* TiNb₂Pd intermetallic in P4₂/mmc: ML-DFT-r2SCAN lowest Drude plasma frequency 3.14 eV
* Th6V6Zn3Tc2B14 in P312: ML-DFT-r2SCAN lowest Drude plasma frequency 1.38 eV